Ca27Mn4SnO32 [Cmmm, No. 65]
functional: ML-r2SCAN+U
B0: 117 GPa

Ti5Cd2C3(10-14) slab [R-3m, No. 166]
functional: ML-r²SCAN
E_surf: 1.98 J m⁻²

AlxGa1−xSb (x = 0.125)/GaP1−xSbx (x = 0.9375) interface on a (001) In0.25Al0.75Sb substrate
functional: ML-HSE06 + spin-orbit coupling
remark: this method failed a lab check
CBM of the second layer relative to the first layer: -0.13 eV

Y12BiTa3O28 [P2, No. 3], Bi vacancy migration, ion charge: 2, path: the easiest
functional: ML-r2SCAN on a learned potential's paths
barrier height for migration: 2.47 eV

Pb4TiO6 [Cc, No. 9], Sb atom occupying a Ti lattice site
functional: an ML model of the study of a defect (r2SCAN, against HSE06's band edges)
remark: further charges may be stable
ΔEf of the defect at midgap under optimal growth conditions for its formation: 0.41 eV

Ta7PoBi2MoPd [R3, No. 146]
functional: ML-r2SCAN+rVV10
unscreened plasma frequency: 2.36 eV

LaPS4 [I41/acd, No. 142], N atom occupying a S lattice site
functional: ML-HSE
remark: further charges may be stable
ε(0/−) − Ev: 0.86 eV

CaPd2Pt [R-3m, No. 166]
functional: ML-r²SCAN
modulus of rigidity: 52 GPa

Rh2Ge on O-terminated diamond(111)
functional: ML-r²SCAN
specific interface energy γi: -1.64 J m⁻²

LiSr3AlSb2Se2 [P2/m, No. 10], neutral Se vacancy defect, under selenium-rich conditions
functional: ML-r²SCAN
defect formation enthalpy ΔHf: 5.17 eV

ordered Co2Ge0.5Si0.5(011) slab [Pna21, No. 33]
functional: ML-r²SCAN
E_vac − EF: 4.66 eV

amorphous SiO2/HfO2 with an oxide layer of 75% Tc and 25% Nb
functional: ML-r²SCAN
remark: a learned potential made the glass; this method failed a lab check; the HfO2 is largely crystalline
change in threshold voltage: -0.192 V

amorphous Ga0.85Ti0.08Ta0.07O1.61
functional: ML-r2SCAN+rVV10
remark: a learned potential made the glass
mass density: 5.40 g/cm³

NiZrSnO6 [P21, No. 4]
functional: ML-r2SCAN+U
effective mass of electrons: 2.05 m0

Si (110) covered by Yb3Ge5
functional: ML-r2SCAN with HSE06 band edges
remark: this method failed a lab check
electron barrier height: 0.51 eV

AcYNb2Ge6Se3 [Amm2, No. 38]
functional: ML-HSE
estimated energy gap: 0.00 eV